Surrogate-model predictions

Within surrogate r²SCAN+rVV10, monoclinic AlGa3N4(010) [wurtzite (11-20)] on a kesterite Cu2ZnSnS4(100) substrate is found to have a work of separation of 1.1 J m-2.
Within surrogate r²SCAN+rVV10, cubic BaF2(110) on a rhombohedral NdAlO3(10-14) substrate is found to have a work of separation of 0.9 J m-2.
cubic ZrOS(110) on a cubic ScAuSn(110) substrate was studied in surrogate r²SCAN+rVV10, where its work of separation equals 1.4 J m-2.
Within surrogate r²SCAN+rVV10, cubic HfN(100) on a fcc Pt(111) substrate is found to have a work of separation of 4.4 J m-2.